As2S3 [P-421m] was studied in ML-r2SCAN, where its shear modulus equals 8 GPa.
Within ML-r²SCAN+U, Pd₁₂Ni₇Zn₂ [C2/m, no. 12] is found to have a shear modulus of 63 GPa.
Within ML-r2SCAN, Ga₄Si₂Ag₆Sb₃ [Immm, no. 71] is found to have a shear modulus of 20 GPa.
Within ML-r2SCAN, PtBaTe₂ [P6̄m2, no. 187] is found to have a shear modulus of 15 GPa.
Within ML-r2SCAN, Nb2Si3 [P63/mmc] is found to have a shear modulus of 93 GPa.
Within ML-r2SCAN, Ir₃Co₇Ga₃Sc [P1, no. 1] is found to have a shear modulus of 73 GPa.
Within ML-r²SCAN+rVV10, C11H16O2 [Pbcn] is found to have a shear modulus of 6 GPa.
BaCaAsP7 [P21/m] was studied in ML-r²SCAN+rVV10, where its shear modulus equals 21 GPa.
MgFrH₃ [P6₃/mmc, no. 194] was studied in ML-r2SCAN, where its shear modulus equals 19 GPa.
PtBiTe [P2₁/m, no. 11] was studied in ML-r²SCAN+rVV10, where its shear modulus equals 23 GPa.
Within ML-r2SCAN, ScReO5 [Pnma] is found to have a shear modulus of 22 GPa.
AuRhULa [R3m, no. 160] was studied in ML-r²SCAN+rVV10, where its shear modulus equals 23 GPa.